amorphous Ge19P6In60S15 was studied in ML-r2SCAN with HSE06's shift (remark: a learned potential made the glass; this method failed a lab check), where its predicted Tauc gap equals 0.34 eV.
Within ML-r2SCAN with HSE06's shift, melt-quenched amorphous AsTeSe (atomic ratio As:Te:Se = 63:18:19) (remark: a learned potential made the glass; this method failed a lab check) is found to have a predicted Tauc gap of 0.89 eV.
melt-quenched amorphous Si20.4La7.6Zr6.6O65.4 was studied in ML-r2SCAN with HSE06's shift (remark: a learned potential made the glass; this method failed a lab check), where its predicted Tauc gap equals 5.93 eV.
melt-quenched amorphous SbTeO (atomic ratio Sb:Te:O = 7:61:32) was studied in ML-r2SCAN with HSE06's shift (remark: a learned potential made the glass; this method failed a lab check), where its predicted Tauc gap equals 1.23 eV.